ML estimates for known or invented materials (not first-principles results).

ML-r2SCAN+rVV10 run on anti-ThCr2Si2-type Gd₂BiO₂(001) on a cubic MgSe₂(110) substrate (remark: this method failed a lab check) finished: work of separation = 2.75 J m-2
ML-r2SCAN+rVV10 run on tetragonal PdSe(100) on a chalcopyrite MgGeP₂(100) substrate (remark: this method failed a lab check) finished: work of separation = 1.48 J m-2
ML-r2SCAN+rVV10 run on CsCl-type HoRh(110) on a monoclinic La₂SiO₅(101̄) substrate (remark: this method failed a lab check) finished: work of separation = 1.41 J m-2
ML-r2SCAN+rVV10 run on hexagonal Ru(0001) on a hexagonal MoS₂(0001) substrate (remark: this method failed a lab check) finished: work of separation = 1.59 J m-2
ML-r2SCAN+rVV10 run on trigonal Mg₃Sb₂(0001) on a hexagonal CdS(101̄0) substrate (remark: this method failed a lab check) finished: work of separation = 0.81 J m-2
ML-r2SCAN+rVV10 run on cubic BaSnO₃(110) on a cubic MgAl₂O₄(110) substrate (remark: this method failed a lab check) finished: work of separation = 3.03 J m-2
ML-r2SCAN+rVV10 run on α-SrTa₂O₆(001) on a trigonal SiO₂(101̄0) substrate (remark: this method failed a lab check) finished: work of separation = 2.84 J m-2
ML-r2SCAN+rVV10 run on antifluorite Na₂O(111) on an orthorhombic ZnGeN₂(010) substrate (remark: this method failed a lab check) finished: work of separation = 1.01 J m-2
ML-r2SCAN+rVV10 run on tetragonal CoPt(001) on a monoclinic Pt₃Si(101̄) substrate (remark: this method failed a lab check) finished: work of separation = 4.24 J m-2
ML-r2SCAN+rVV10 run on ferroelectric orthorhombic HfO₂(110) on a rhombohedral NaErS₂(0001) substrate (remark: this method failed a lab check) finished: work of separation = 0.96 J m-2
ML-r2SCAN+rVV10 run on B1 MgO(100) on a monoclinic Ga₂Se₃(010) substrate, fit 2 (remark: this method failed a lab check) finished: work of separation = 0.44 J m-2
ML-r2SCAN+rVV10 run on cubic NiAl(110) on a cubic ZrN(100) substrate (remark: this method failed a lab check) finished: work of separation = 2.13 J m-2
ML-r2SCAN+rVV10 run on tetragonal YSi₂(001) on a D019 Ti₃Al(101̄0) substrate (remark: this method failed a lab check) finished: work of separation = 3.62 J m-2
ML-r2SCAN+rVV10 run on cubic RuSi(100) on a monoclinic Ga₄GeO₈(001) substrate, fit 2 (remark: this method failed a lab check) finished: work of separation = 1.69 J m-2
ML-r2SCAN+rVV10 run on I222 Ag2BaSnS4(001) on P-3m1 HfS2(0001) (remark: this method failed a lab check) finished: work of separation = 0.25 J m-2
ML-r2SCAN+rVV10 run on Pmn21 TaIrTe4(001) on Pna21 ZnCl2(010) (remark: this method failed a lab check) finished: work of separation = 0.20 J m-2